Machine-learning estimates, not calculations

According to estimated r2SCAN+rVV10, Pm-3m MgAu(110) on Pmmn Ag3Sn(021) has a work per unit area to separate the interface into two free surfaces of 1.64 J m-2.

At the estimated r2SCAN+rVV10 level, I-42m Cu2CdGeTe4(110) on Fm-3m Xe(100) shows a work per unit area to separate the interface into two free surfaces of 0.14 J m-2.

At the estimated r2SCAN+rVV10 level, cubic PdSb₂ (110) on cubic ErMg (110) shows a work per unit area to separate the interface into two free surfaces of 2.76 J m-2.

At the estimated r2SCAN+rVV10 level, Fm-3m SnF3(100) on F-43m TiCoSb(100) shows a work per unit area to separate the interface into two free surfaces of 0.98 J m-2.

At the estimated r2SCAN+rVV10 level, cubic Mo (111) on tetragonal SrS₂ (100) (remark: this method failed a lab check: work of separation) shows a work per unit area to separate the interface into two free surfaces of 2.93 J m-2.

At the estimated r2SCAN+rVV10 level, hexagonal Zn (101̄0) on orthorhombic BaI₂ (101) (remark: this method failed a lab check: work of separation) shows a work per unit area to separate the interface into two free surfaces of 0.27 J m-2.

According to estimated r2SCAN+rVV10, cubic Yb (111) on cubic ScRh₃ (111) has a work per unit area to separate the interface into two free surfaces of 3.02 J m-2.

At the estimated r2SCAN+rVV10 level, tetragonal CoPt (001) on cubic LaMg (110) shows a work per unit area to separate the interface into two free surfaces of 3.79 J m-2.